At the ML-r2SCAN with HSE06 band edges level, the N(S) defect in AgAlTeS (space group I212121, #24) (remark: further charges may be stable) shows a (0/−1) CTL above the VBM of 0.33 eV.
At the ML-r2SCAN+rVV10 with HSE06 band edges level, the O(S) defect in rubidium neodymium sulfide RbNdS2 (space group R-3m, #166) (remark: further charges may be stable; 4f levels left out) shows a (0/−1) CTL above the VBM of 3.52 eV.
According to ML-hybrid DFT (HSE06), the Va(Al) defect in francium sodium aluminum phosphide Fr2NaAlP2 (space group Ibam, #72) (remark: further charges may be stable) has a (0/−1) CTL above the VBM of 0.99 eV.
At the ML-hybrid DFT (HSE06) level, the Cu(Zn) defect in potassium zinc hydride K2ZnH4 (space group Pnma, #62) (remark: further charges may be stable) shows a (0/−1) CTL above the VBM of 2.88 eV.
According to ML-r2SCAN+rVV10 with HSE06 band edges, the Zn(Cu) defect in CuO2N3 (space group Cmcm, #63) (remark: further charges may be stable) has a (0/−1) CTL above the VBM of 2.57 eV.
According to ML-r2SCAN+rVV10 with HSE06 band edges, the Mg(In) defect in barium indium selenide BaIn2Se4 (space group Fddd, #70) (remark: further charges may be stable) has a (0/−1) CTL above the VBM of 0.53 eV.
According to ML-hybrid DFT (HSE06), the F(O) defect in mullite-type Bi2Al4O9 (remark: further charges may be stable) has a (0/−1) CTL above the VBM of 3.99 eV.
According to ML-hybrid DFT (HSE06), the C(O) defect in sodium gadolinium oxide NaGdO2 (space group R-3m, #166) (remark: further charges may be stable) has a (0/−1) CTL above the VBM of 3.40 eV.